Machine-learning estimates, not calculations

hexagonal hafnium(0001)/rhombohedral calcium cyanamide (11-20) junction / ML-r2SCAN+rVV10 (remark: this method failed a lab check: work of separation) / separation work: 1.6 J/m2
P63/mmc Cd(10-11) on Cmc21 Sr2Nb2O7(010) / ML-r2SCAN+rVV10 (remark: this method failed a lab check: work of separation) / separation work: 0.5 J/m2
orthorhombic strontium pyroniobate (010)/cubic lead titanate (110) junction / ML-r2SCAN+rVV10 / separation work: 1.1 J/m2
orthorhombic vanadium monoboride (010)/cubic YPd₃(111) junction / ML-r2SCAN+rVV10 / separation work: 3.6 J/m2
trigonal dititanium oxide (10-10)/hexagonal tungsten mononitride (10-10) junction / ML-r2SCAN+rVV10 / separation work: 4.3 J/m2
rhombohedral sodium lutetium sulfide (10-14)/rhombohedral gallium fluoride (01-12) junction / ML-r2SCAN+rVV10 / separation work: 0.5 J/m2
orthorhombic FeAl₆(111)/cubic gold(110) junction / ML-r2SCAN+rVV10 / separation work: 2.9 J/m2
tetragonal titanium trialuminide (112)/cubic ScRh₃(110) junction / ML-r2SCAN+rVV10 / separation work: 4.6 J/m2